Q: What does ML-r²SCAN give for Ga2CrTa3C2 in R3?
A: The energy of formation is -0.4 eV/atom.

Q: What does ML-HSE give for C6H3ClN2O4 in P212121?
A: The predicted band gap is 3.4 eV.